These calculated values have been blurred a little, so none is exact

Calculations on a nearest-neighbor O(P)–N(P) pair in InP with approximate DFT-HSE06 yield a binding energy (positive if they attract) (N_P(0) + O_P(0) → N_P–O_P(0)) of 0.3 eV. Calculations on a nearest-neighbor V(O)–Zr(Y) pair in cubic Y2O3 (Ia-3, No. 206) with approximate DFT-HSE06 yield a binding energy (positive if they attract) (between neutral defects) of 0.68 eV. Calculations on a nearest-neighbor H(i)–V(Te) pair in CdTe with approximate DFT-HSE06 yield a binding energy (positive if they attract) (v_Te(0) + H_i(-1) → v_Te–H_i(-1)) of 1.15 eV. With approximate DFT-HSE06, we obtain for a nearest-neighbor Si(Zn)–Li(Zn) pair in ZnO (remark: a level of Li_Zn(0) may be missing; Li_Zn probably holds its hole too weakly here) a binding energy (positive if they attract) (between neutral defects) of 3.4 eV. Calculations on diffusion of S-site Cl via S vacancies in bulk 2H-MoS2 (1+ charge state) with approximate DFT-r2SCAN (remark: In r2SCAN, at the highest saddle, a mostly empty level lies below the host's valence edge, so the defect may not quite hold this charge there) yield a migration barrier (within the (0 0 1) plane) of 3.03 eV. Calculations on a nearest-neighbor Sn(Ga)–Li(Zn) pair in InGaZnO4 (P2/m, No. 10) (ordered alloy structure) with approximate DFT-HSE06 yield a binding energy (positive if they attract) (Fermi level at the conduction band's bottom) of 0.72 eV. With approximate DFT-HSE06, we obtain for the point defect Ti(Hf) in HfZrO4 (Pc, No. 7) (ordered alloy structure) a transition level above valence band (-1/-2) of 4.98 eV. Calculations on diffusion of Si-site Ge via Si vacancies in 3C-SiC (neutral charge state, unpaired electrons: 2) with approximate DFT-r2SCAN yield a migration barrier (in all three dimensions) of 4.68 eV. Calculations on a nearest-neighbor O(N)–O(N) pair in cubic BN with approximate DFT-HSE06 yield a binding energy (positive if they attract) (O_N(-1) + O_N(+1) → O_N–O_N(0)) of 1.46 eV. Calculations on Mo(i) diffusion in bulk 2H-WSe2 (2+ charge state, unpaired electrons: 4) with approximate DFT-r2SCAN (remark: r2SCAN's barrier changed by -0.13 eV from the smaller supercell to the larger, so it may not be converged in the cell's size) yield a migration barrier (within the (0 0 1) plane) of 0.96 eV. With approximate DFT-HSE06, we obtain for a nearest-neighbor H(i)–V(Al) pair in AlN (remark: v_Al can rearrange into a lower defect) a binding energy (positive if they attract) (v_Al(-3) + H_i(+1) → v_Al–H_i(-2)) of 4.26 eV. With approximate DFT-HSE06, we obtain for a nearest-neighbor Ni(i)–Sb(Si) pair in Si a binding energy (positive if they attract) (Sb_Si(+1) + Ni_i(0) → Sb_Si–Ni_i(+1)) of -0.83 eV. Calculations on a nearest-neighbor Li(i)–Sn(Si) pair in alpha-quartz SiO2 (P3221, No. 154) with approximate DFT-HSE06 yield a binding energy (positive if they attract) (between neutral defects) of 2.81 eV. With approximate DFT-HSE06, we obtain for a nearest-neighbor Cu(i)–Mg(Al) pair in α-Al2O3 (R-3c, No. 167) (remark: Mg_Al–Cu_i can rearrange into a lower defect) a transition level above valence band (+1/0) of 3.71 eV. With approximate DFT-HSE06, we obtain for a nearest-neighbor Si(Zr)–Sc(Zr) pair in m-ZrO2 (remark: some electrons of Sc_Zr–Si_Zr(-2) may be the host's own) a transition level below conduction band (-1/-2) of 0.52 eV. With approximate DFT-HSE06, we obtain for S on C's site next to S on C's site in C (Fd-3m) a binding energy (positive if they attract) (S_C(0) + S_C(0) → S_C–S_C(0)) of 1.36 eV. With approximate DFT-HSE06, we obtain for a nearest-neighbor Ti(Hf)–La(Hf) pair in HfSiO4 (I41/amd, No. 141) a transition level above valence band (+2/+1) of 0.74 eV. Calculations on a nearest-neighbor In(Ga)–B(Ga) pair in GaN with approximate DFT-HSE06 yield a binding energy (positive if they attract) (Fermi level at the valence band's top) of -0.03 eV. With approximate DFT-HSE06, we obtain for a nearest-neighbor V(O)–C(O) pair in monoclinic Ga2O3 a binding energy (positive if they attract) (C_O(-2) + v_O(0) → C_O–v_O(-2)) of 0.67 eV. With approximate DFT-HSE06, we obtain for a nearest-neighbor Si(Hf)–C(O) pair in HfO2 (Pca21, No. 29) a binding energy (positive if they attract) (C_O(+1) + Si_Hf(0) → C_O–Si_Hf(+1)) of 2.11 eV. Calculations on a nearest-neighbor V(F)–Na(Ca) pair in fluorite CaF2 with approximate DFT-HSE06 yield a binding energy (positive if they attract) (Na_Ca(-1) + v_F(+1) → Na_Ca–v_F(0)) of 0.8 eV. With approximate DFT-HSE06, we obtain for a nearest-neighbor V(Si)–V(Si) pair in zinc-blende SiGe (ordered alloy structure) (remark: v_Si–v_Si(+1) can rearrange into a lower defect; v_Si–v_Si can rearrange into a lower defect) a binding energy (positive if they attract) (Fermi level at the valence band's top) of 0.87 eV. With approximate DFT-HSE06, we obtain for a nearest-neighbor Li(Zn)–Li(Zn) pair in ZnSe a binding energy (positive if they attract) (Li_Zn(-1) + Li_Zn(-1) → Li_Zn–Li_Zn(-2)) of -0.87 eV. Calculations on diffusion of Zr-site Co via Zr vacancies in rock-salt ZrN with approximate DFT-r2SCAN (remark: The lowest form has the vacancy as far from the guest as the definition allows, so they may repel, and be kept together only by the definition) yield a migration barrier (in all three dimensions) of 2.69 eV. Calculations on diffusion of S-site N via S vacancies in zinc-blende ZnS (1+ charge state) with approximate DFT-r2SCAN yield a migration barrier (in all three dimensions) of 3.05 eV. Calculations on a nearest-neighbor Sn(Ge)–S(Ge) pair in Ge with approximate DFT-HSE06 yield a binding energy (positive if they attract) (Fermi level at the conduction band's bottom) of 0.32 eV. Calculations on a nearest-neighbor C(Si)–C(Si) pair in beta-Si3N4 with approximate DFT-HSE06 yield a binding energy (positive if they attract) (between neutral defects) of -0.04 eV.